Estimates from a network trained on simulations

Formula  Space group  Case  Method  Result
rhombohedral Re2ZnBa4O12  No. 166  -  ML-r2SCAN+U  hole effective mass m_h* 3.7 mₑ
triclinic C8H11N3O3S  No. 2  -  ML-r2SCAN+rVV10  hole effective mass m_h* 9.2 mₑ
tetragonal FeVPO6  No. 136  -  ML-r2SCAN meta-GGA  hole effective mass m_h* 6.8 mₑ
triclinic C21H24O8S2  No. 1  -  ML-r2SCAN+rVV10  hole effective mass m_h* 12.6 mₑ
monoclinic BaK2S12O12  No. 13  -  ML-r2SCAN meta-GGA  hole effective mass m_h* 13.9 mₑ
tetragonal USrTlBr6  No. 119  -  ML-r2SCAN+U+rVV10  hole effective mass m_h* 25.4 mₑ
monoclinic MoGaO3  No. 15  -  ML-r2SCAN meta-GGA  hole effective mass m_h* 8.0 mₑ
monoclinic C11H9N3O2S  No. 4  -  ML-r2SCAN+rVV10  hole effective mass m_h* 8.0 mₑ
triclinic Au3K2CsSe15  No. 2  -  ML-r2SCAN+rVV10  hole effective mass m_h* 2.41 mₑ
Na3VFe2O6  C2/m  -  ML-r2SCAN+U  hole effective mass m_h* 9.7 mₑ
triclinic W3NiAlBa2O15  No. 2  -  ML-r2SCAN meta-GGA  hole effective mass m_h* 5.1 mₑ
RbAlSbH  R3m  -  ML-r2SCAN+rVV10  hole effective mass m_h* 0.63 mₑ
rhombohedral BiGeTe3  No. 148  -  ML-HSE06+SOC  hole effective mass m_h* 0.33 mₑ
RbTl7I8Br7Cl  P-1  -  ML-r2SCAN+rVV10  hole effective mass m_h* 2.27 mₑ
Ca6Sb2Te3  C2/m  -  ML-r2SCAN+rVV10  hole effective mass m_h* 0.72 mₑ
NO4  I-42m  -  ML-r2SCAN+rVV10  hole effective mass m_h* 7.8 mₑ
monoclinic PaBa2Rb3O6  No. 12  -  ML-r2SCAN meta-GGA  hole effective mass m_h* 3.06 mₑ
BaNi(SeO3)2  Pmn21  -  ML-r2SCAN meta-GGA  hole effective mass m_h* 5.7 mₑ
monoclinic AgK2Cl3  No. 9  -  ML-r2SCAN+rVV10  hole effective mass m_h* 4.9 mₑ
rhombohedral WTiCa2O6  No. 146  -  ML-r2SCAN+U  hole effective mass m_h* 3.8 mₑ
trigonal CoMgBa2O2Te2  No. 156  -  ML-r2SCAN+rVV10  hole effective mass m_h* 3.5 mₑ
hexagonal CuSm3SiS7  No. 173  -  ML-HSE06 with spin-orbit coupling where it matters, averaged at 300 K, over all directions  avg. m_h* at the HSE06 level 1.36 mₑ
C8H10O3  P21  -  ML-r2SCAN+rVV10  hole effective mass m_h* 7.9 mₑ
monoclinic AcLa5N6  No. 12  -  ML-r2SCAN meta-GGA  hole effective mass m_h* 0.65 mₑ
Li8Mg4CdHg3P8  P-4m2  -  ML-r2SCAN+rVV10  hole effective mass m_h* 0.51 mₑ
monoclinic C6H14Bi2I8N2O4S2  No. 4  -  ML-r2SCAN+rVV10  hole effective mass m_h* 2.12 mₑ
triclinic CoY2La4Br10  No. 2  -  ML-r2SCAN+rVV10  hole effective mass m_h* 3.9 mₑ
monoclinic Ta13AgO33  No. 5  -  ML-r2SCAN meta-GGA  hole effective mass m_h* 9.1 mₑ
tetragonal Pd4Ti2ZrSb4  No. 121  carriers: holes  ML-HSE06 with spin-orbit coupling where it matters, averaged at 300 K, over all directions  avg. m_h* at the HSE06 level 0.80 mₑ
Rb5Ba3WSb3O16  P-4m2  -  ML-r2SCAN meta-GGA  hole effective mass m_h* 4.3 mₑ
Sr2Y2Cu2Se3S3  Cmcm  -  ML-r2SCAN meta-GGA  hole effective mass m_h* 0.97 mₑ
monoclinic P10H8Br2CdN2  No. 15  -  ML-r2SCAN+rVV10  hole effective mass m_h* 2.64 mₑ